## ZrMgK$_2$Se$_4$ (space group P2/m)
ML-r²SCAN+rVV10 shifted to the HSE06 gap results
limiting efficiency of a 0.5-micrometre-thick solar cell based on the direct absorption spectrum: 25.2 %

## WCuCo$_6$Al$_3$Ta$_4$Hf$_6$ (space group R$\bar{3}$m)
ML-r2SCAN results
stiffness coefficient c$_{13}$: 104 GPa

## Ag$_3$MgO$_6$ (space group Cmmm)
ML-r2SCAN results
stiffness coefficient c$_{11}$: 222 GPa

## Au$_6$Sn$_4$CdAl (space group Pm)
ML-r2SCAN results
stiffness coefficient c$_{33}$: 115 GPa

## PdAl$_{10}$ZrY$_{14}$ (space group Pmm2)
ML-r2SCAN results
transverse wave speed c$_T$: 2.87 km s⁻¹

## GaF$_4$ (space group P2$_1$/c)
ML-HSE06 results
estimated E$_g$ (direct): 6.36 eV

## glassy Hf$_{0.57}$Zr$_{0.31}$Ti$_{0.08}$Si$_{0.04}$O$_x$
ML-r²SCAN+rVV10 results
remark: a learned potential made the glass
average cation CN: 6.31

## BiCa2SbO6 (space group R3)
ML-r2SCAN results
maximum effective transverse piezoelectric stress constant of a clamped thin film: 0.99 C/m²

## Ba$_5$P$_4$O$_{16}$ (space group P$\bar{1}$)
ML-r²SCAN+U results
transverse wave speed c$_T$: 2.47 km s⁻¹

## C$_{13}$H$_9$MnNO$_5$ (space group Imma)
ML-r²SCAN+rVV10 and HSE06 results
ΣI_IR: 8097 km/mol

## CrGaAtAu$_4$ (space group R$\bar{3}$m)
ML-r2SCAN results
light transmittance τ$_v$ of a 10 nm layer: 27.1 %

## Fe3W5 (space group R-3c)
ML-r2SCAN results
Fermi velocity v$_F$ (rms): 2.91 ×10⁵ m/s

## ZnCa$_2$RbN$_4$ (space group R$\bar{3}$m)
ML-r2SCAN results
vibrational Helmholtz energy A$_{vib}$ at 100 K: 53.4 meV atom⁻¹

## Ba2PbO4 (space group Pbam)
ML-r2SCAN results
highest zone-centre LO frequency: 514 cm⁻¹

## SnIn$_5$Be$_6$ (space group P2/m)
ML-r2SCAN results
solar absorptance of an opaque sample: 22.2 %

## Ca2Mg7TiAu7 (space group P4mm)
ML-r2SCAN results
optical reflectivity R at 550 nm: 73.1 %

## SrCaInTe$_5$Au (space group Cmc2$_1$)
ML-r²SCAN+rVV10 results
DOS effective mass m$_d$* of the conduction band: 0.63 m₀

## ScLa$_2$As$_3$ (space group P$\bar{3}$m1)
ML-r²SCAN+rVV10 results
interband ε$_2$ averaged over 800–2500 nm: 9.6

## Rb$_4$H$_2$BrCl (space group P2/m)
ML-r²SCAN+rVV10 results
splitting between the lowest and second-lowest conduction bands: 0.54 eV

## Cs2In3 (space group I4/mmm)
ML-r2SCAN results
real part of the dielectric function at 633 nm: 3.7

## Sn$_2$BaS$_4$ (space group Pnma)
ML-r²SCAN with spin–orbit coupling results
CB spin splitting: 0.0 meV

## Sc$_4$In$_6$Ge$_3$Pt$_4$ (space group P2)
ML-r2SCAN results
light transmittance τ$_v$ of a 10 nm layer: 19.3 %

## CoCeO$_3$ (space group Cmcm)
ML-r²SCAN+U results
net magnetization: 0.003 T

## Mg$_2$RuY$_4$O (space group Pmmm)
ML-r2SCAN results
interband ε$_2$ at 1.25 eV: 21.6

## Ni$_2$Cl$_6$P (space group Pmmm)
ML-r2SCAN results
net magnetization: 0.003 T

## WMn2 (space group Fd-3m)
ML-r2SCAN results
magnitude of the spin polarization at the Fermi level: 0.3 %

## BiTl$_5$La$_4$Se$_2$S$_8$ (space group C2/m)
ML-r²SCAN+rVV10 shifted to the HSE06 gap results
birefringence value (Δn) at λ = 589 nm: 0.077

## Sn$_2$Li$_{14}$Te$_9$ (space group P$\bar{1}$)
ML-r²SCAN with spin–orbit coupling results
CB spin splitting: 0.0 meV

## Nb2Po4O11 (space group P21/c)
ML-r²SCAN with spin–orbit coupling results
coefficient α of the SOC-induced valence-band spin splitting: 0.0000 eV Å

## Pt$_2$In$_4$Y$_8$Sr (space group P$\bar{3}$1m)
ML-r2SCAN results
lowest-energy plasmon: 12.1 eV

## Ga$_2$Mg$_2$SrN$_4$ (space group P4/m)
ML-r²SCAN with spin–orbit coupling results
bandgap (r2SCAN, SOC included): 2.26 eV

## AgCu$_4$Hf (space group F$\bar{4}$3m)
ML-r2SCAN results
interband ε$_2$ at 3 eV: 12.3